Predictions of a model fitted to DFT for real and hypothetical materials (not simulated directly)

ML-r²SCAN+rVV10 run on 1L PtS2 supported on Ru (10-10) finished: unrelaxed separation energy per unit area = 3.37 J/m2
ML-DFT-r2SCAN run on IrCd2In (space group P6_3/mmc) finished: estimated E_gap = 0.00 eV
ML-r²SCAN+rVV10 with HSE06 band edges run on P-6m2 WN(0001) on I41/amd ZrSiO4(100) (remark: this method failed a lab check) finished: n-SBH = 1.80 eV
ML-r²SCAN+rVV10 with HSE06 band edges run on 1L SnS2 supported on Rh (111) (remark: this method failed a lab check) finished: n-SBH = 0.43 eV
ML-r²SCAN+rVV10 with HSE06 band edges run on hexagonal Co (10-10)/MgTa2O6 (100) (remark: this method failed a lab check) finished: n-SBH = 0.85 eV
ML-DFT-r2SCAN run on Na2ZnB6O11 (space group C2/c), (010) surface finished: surface energy σ = 0.60 J/m2
ML-r²SCAN+rVV10 run on CdCN2 (cadmium carbodiimide) (space group R-3m), (01-12)-oriented surface finished: IP = 5.08 eV
ML-DFT-r2SCAN run on AgBiHfS4 (space group Imma) finished: hole effective mass = 0.64 mₑ
ML-DFT-r2SCAN run on Sc in Ni at 450 K finished: grain-boundary segregation free energy ΔG_seg = -0.98 eV
ML-r²SCAN with HSE06 band edges run on ScNi2 on GaP(001) (remark: this method failed a lab check) finished: n-SBH = 0.93 eV
ML-DFT-r2SCAN run on Zn3Ge2 (space group R-3c) finished: electron-phonon resistivity at 300 K = 37.9 μΩ cm
ML-r²SCAN+rVV10 on a learned potential's paths run on Sn3In2Sb6 (space group R-3m), antimony vacancy hopping, path: the easiest finished: activation energy for migration = 0.68 eV
ML-DFT-HSE06 run on Si2SeS3 (space group Cm) finished: optical permittivity ε_opt = 3.99
ML-DFT-HSE06 run on La2AlRaO6 (space group C2/c) finished: estimated E_gap = 0.06 eV
an ML model of a learned potential run on amorphous germanium-selenium-sulfur (36 at.% Ge, 14 at.% Se and 50 at.% S) finished: mass density = 3.05 g cm⁻³
ML-DFT-r2SCAN run on LaRhCd2 (space group Cmcm) finished: electron-phonon resistivity at 300 K = 43.3 μΩ cm